{"formula": "BaPtGa3", "sg": "Cmcm", "xc": "ML-r²SCAN", "ε″(633 nm)": 16.7}
{"formula": "Sr6GeSbS", "sg": "Pmm2", "xc": "ML-r²SCAN", "ε″(633 nm)": 7.6}
{"formula": "LuMn6Sn6", "sg": "P6/mmm", "xc": "ML-r²SCAN", "ε″(633 nm)": 20.9}
{"formula": "Co3NbB4", "sg": "Pm-3m", "xc": "ML-r²SCAN", "ε″(633 nm)": 23.1}
{"formula": "BaPd2Ga5", "sg": "Immm", "xc": "ML-r²SCAN", "ε″(633 nm)": 20.5}
{"formula": "Mo2Rh3Pt3", "sg": "Pnma", "xc": "ML-r²SCAN", "ε″(633 nm)": 47.8}
{"formula": "Ba2Si7Ag36Rh", "sg": "C222", "xc": "ML-r²SCAN", "ε″(633 nm)": 15.7}
{"formula": "Tl2ZrRu5Si2", "sg": "P4/mbm", "xc": "ML-r²SCAN", "ε″(633 nm)": 19.5}
{"formula": "Ni7Ga3", "sg": "C2/m", "xc": "ML-r²SCAN", "ε″(633 nm)": 20.0}
{"formula": "BaSi2Sb2", "sg": "R-3m", "xc": "ML-r2SCAN+rVV10", "ε″(633 nm)": 16.5}
{"formula": "Hf6Ti2Co16Si7Ge3", "sg": "R3m", "xc": "ML-r²SCAN", "ε″(633 nm)": 20.4}
{"formula": "CaNi3Cu2", "sg": "P6/mmm", "xc": "ML-r²SCAN", "ε″(633 nm)": 19.0}
{"formula": "Ca4MgRu", "sg": "Fm-3m", "xc": "ML-r²SCAN", "ε″(633 nm)": 9.7}
{"formula": "TiNbZn2W2", "sg": "Amm2", "xc": "ML-r²SCAN", "ε″(633 nm)": 26.9}
{"formula": "SrScAu", "sg": "P4/nmm", "xc": "ML-r²SCAN", "ε″(633 nm)": 13.8}
{"formula": "In2LaCu6", "sg": "P6/mmm", "xc": "ML-r²SCAN", "ε″(633 nm)": 13.3}
{"formula": "La3YTa4Ge8", "sg": "P-62m", "xc": "ML-r²SCAN", "ε″(633 nm)": 18.5}
{"formula": "Ni5Sb", "sg": "Cmmm", "xc": "ML-r²SCAN", "ε″(633 nm)": 19.6}
{"formula": "PtPd9Ag2", "sg": "P4/mmm", "xc": "ML-r²SCAN", "ε″(633 nm)": 17.2}
{"formula": "LaIr2Ga2", "sg": "C2/m", "xc": "ML-r²SCAN", "ε″(633 nm)": 20.6}
{"formula": "ZrTi2Nb", "sg": "Pmm2", "xc": "ML-r²SCAN", "ε″(633 nm)": 23.2}
{"formula": "LaCu", "sg": "R-3m", "xc": "ML-r2SCAN+rVV10", "ε″(633 nm)": 14.9}
{"formula": "In7Si2", "sg": "P-3m1", "xc": "ML-r²SCAN", "ε″(633 nm)": 28.2}
{"formula": "LuTa2V24Au7", "sg": "Pmmm", "xc": "ML-r²SCAN", "ε″(633 nm)": 31.9}